Estimates, from a fitted model

For each compound: ML-estimated highest zone-center phonon frequency [cm⁻¹]; ML-estimated bulk modulus K [GPa]; ML-estimated formation enthalpy [eV atom⁻¹]; ML-estimated rigidity modulus [GPa]
LaLu0.02Cr0.98S3 375 95 -1.70 48.1
SmZn2Bi2 178 52 -0.44 23.3
MnO2Sr 529 104 -2.56 54
Cs2Tb2K2MnS6 335 32.7 -1.81 16.8
MoNbBa2O6 745 166 -2.93 91
MoPdO2 712 192 -1.40 72
P2MoO6 [P42/mnm] 1143 58 -2.18 33.0
Ti3Bi2Cs2O10 844 65 -2.51 38.8
triclinic Ge4H26Cl12O15 [P-1, no. 2] 2944 13.8 -1.09 7.5
TeCl6 415 7.6 -0.57 4.55
ReRb3O8 916 29.3 -1.29 11.9
CuCH2 2883 30.5 0.07 17.9
La4P2O9 925 96 -3.46 41.2
GaIrSb4 226 99 -0.31 52
SrTa2S6 405 43.8 -1.37 21.7
Nb2Ba6O11 753 83 -3.11 37.0
Nb2Ca4O9 777 128 -3.27 67
K0.99Ca0.02Zn0.01Hg0.01FeS1.98 403 28.4 -0.99 12.1
PrNi0.7268Pd0.0632Bi1.98 170 74 -0.67 29.3